These calculated values have been blurred a little, so none is exact.

Checked the approximate PBE0 trap level Et − Ev (−2/0) for F on O's site next to N on O's site in ZrSiO4 (I41/amd) (remark: the host may rearrange around F_O–N_O(-2)) and got 5.71 eV.
For a F–Lu defect pair (F_{O}–Lu_{Hf}) in monoclinic HfO2, the approximate HSE06 acceptor ionization energy (−1/0) is about 5.86 eV.
We consider a Ca–Hf defect pair (Ca_{Al}–Hf_{Al}) in alpha-Al2O3 (R-3c), for which the approximate PBE0 trap level Et − Ev (0/+1) is about 0.87 eV.
Here the trap level Et − Ev (−2/0) for a H–H defect pair (H_{i}–H_{i}) in w-AlN is given by approximate PBE0 as about 4.83 eV.
This section concerns a Mg–Zn defect pair (Mg_{Al}–Zn_{Al}) in alpha-Al2O3 (R-3c), whose trap level Et − Ev (0/+1) in approximate r²SCAN is about -0.21 eV.
Going by approximate PBE0, the trap level Et − Ev (−2/−1) for a B-site vacancy in c-BN should be about 3.20 eV.
Approximate r²SCAN puts the trap level Et − Ev (−1/+1) for Si on Al's site in zinc-blende AlAs (F-43m) (remark: at or just beyond a band edge in HSE06) at 1.51 eV.
The approximate PBE0 data give the trap level Et − Ev (−2/−1) for a La–Ta defect pair (La_{Hf}–Ta_{Hf}) in HfZrO4 (Pc, ordered mixed crystal) as 5.80 eV.
This section concerns an O–N defect pair (O_{N}–N_{i}) in wurtzite AlN (remark: O_N–N_i(+3) is lower with its parts further apart; the host may rearrange around O_N–N_i(+3); O_N–N_i(+2) is lower with its parts further apart; the host may rearrange around O_N–N_i(+2)), whose trap level Et − Ev (+2/+3) in approximate PBE0 is 0.4 eV.
Within approximate PBE0, the trap level Et − Ev (−2/−1) for a C–Ta defect pair (C_{O}–Ta_{Hf}) in monoclinic HfO2 comes to 5.88 eV.
At the approximate HSE06 level, the trap level Et − Ev (−2/−1) for a vacancy–H defect pair (V_{C}–H_{i}) in diamond (C) is about 4.73 eV.
For the trap level Et − Ev (+1/+3) for a vacancy–H defect pair (V_{O}–H_{i}) in rhombohedral LaAlO3 (remark: the atom fills the vacancy), the approximate r²SCAN value is 1.03 eV.
Turning to a N–S defect pair (N_{O}–S_{O}) in m-HfO2 (remark: N_O–S_O(+5) may not be converged; the host may rearrange around N_O–S_O(+3); a level of N_O–S_O may be missing), the approximate r²SCAN trap level Et − Ev (+3/+5) amounts to about 1.06 eV.
Property: acceptor ionization energy (−1/0); system: a Sn–vacancy defect pair (Sn_{Ge}–V_{Ge}) in zinc-blende SiGe (ordered mixed crystal) (remark: Sn_Ge–v_Ge(0) can rearrange into a lower defect; Sn_Ge–v_Ge(-1) can rearrange into a lower defect); approximate r²SCAN value: about 0.6 eV.
The predicted trap level Et − Ev (−4/−2) for a Ga–La defect pair (Ga_{Hf}–La_{Zr}) in HfZrO4 (Pc, ordered mixed crystal) (remark: some electrons of Ga_Hf–La_Zr(-4) may be the host's own; the host may rearrange around Ga_Hf–La_Zr(-4)), using approximate r²SCAN, is about 4.37 eV.
Within approximate r²SCAN, the trap level Et − Ev (0/+1) for a Ga–C defect pair (Ga_{Si}–C_{i}) in 4H-SiC comes to 1.73 eV.
Checked the approximate PBE0 trap level Et − Ev (0/+1) for a La–N defect pair (La_{Zr}–N_{O}) in HfZrO4 (Pc, ordered mixed crystal) and got about 2.4 eV.
